Estimates from a network trained on simulations for materials that may not exist:

Calculations on PdAs2 (100) on Ba2PdF6 (100) with ML-r2SCAN+rVV10 (remark: this method failed a lab check) yield a work of interfacial separation of 0.50 J m-2.
Calculations on V_{Ti} in TiPtSi [F-43m, #216] with ML-r2SCAN with HSE06 band edges (remark: further charges may be stable) yield a (-1/0) charge transition level above the VBM of 0.57 eV.